Values estimated by a neural network for known or invented materials:

interface of In₀.₅₆₂₅Al₀.₁₈₇₅Ga₀.₂₅As with Ga₀.₃₁₂₅Al₀.₆₈₇₅As on GaSb(110) by ML-HSE06+SOC (remark: this method failed a lab check) -> hole barrier from the first layer into the second 0.1 eV
interface of In₀.₁₈₇₅Ga₀.₈₁₂₅P₀.₈₁₂₅Sb₀.₁₈₇₅ with Ge₀.₆₅₆₂₅Si₀.₃₄₃₇₅ on Ge(110) by ML-HSE06+SOC (remark: this method failed a lab check) -> hole barrier from the first layer into the second -0.4 eV
interface of germanium with Mg₀.₆₂₅Zn₀.₃₇₅S on InAs(001) by ML-HSE06+SOC (remark: this method failed a lab check) -> hole barrier from the first layer into the second 2.2 eV
interface of Ga₀.₅In₀.₅As with AlSb₀.₂₅As₀.₇₅ on In₀.₅Al₀.₅As(001) by ML-HSE06+SOC (remark: this method failed a lab check) -> hole barrier from the first layer into the second 0.2 eV